Compound & Functional & Remark & Work of separation [J/m²] \\
\hline
AlPO4(0001) [P3121]/MoO3(100) [Pnma] & ML-r2SCAN+rVV10 & this method failed a lab check & 0.57 \\
Pm-3m SrTiO3(110) on R-3m GeSb2Te4(0001) & ML-r2SCAN+rVV10 & this method failed a lab check & 0.30 \\
CaI2(0001) [P-3m1]/ZrO2(101) [P42/nmc] & ML-r2SCAN+rVV10 & this method failed a lab check & 0.27 \\
MoC(11-20) [P-6m2]/KAlF4(001) [P4/mbm] & ML-r2SCAN+rVV10 & this method failed a lab check & 0.28 \\
GeSe(100) [Pnma]/SrBr2(110) [P4/n] & ML-r2SCAN+rVV10 & this method failed a lab check & 0.28 \\
PtCoO2(0001) [R-3m]/Ga2AsP(100) [P-4m2] [zincblende (110)] & ML-r2SCAN+rVV10 & this method failed a lab check & 3.89 \\
Rb2HgO2(001) [I4/mmm]/CdGeAs2(110) [I-42d] & ML-r2SCAN+rVV10 & this method failed a lab check & 0.22 \\
Ni3Ge(111) [Pm-3m]/YOF(0001) [R-3m] & ML-r2SCAN+rVV10 & this method failed a lab check & 0.47 \\